TiBiO4 (Pmma) was studied in ML-HSE06, where its estimated band gap equals 0.1 eV.

Within ML-HSEsol, the sodium tin sulfide Na$_2$SnS$_2$ (Pbcn) is found to have an electronic permittivity of 4.9.

Within ML-r2SCAN, the (201) surface of Tb(OH)3 (P-42m) (from the bulk band edges) (remark: 4f levels left out) is found to have an ionization energy of 5.9 eV.

Se on I's site in TaTe4I (P-1) was studied in ML-HSE06 (remark: further charges may be stable), where its transition level above valence band (+1/0) equals 0.2 eV.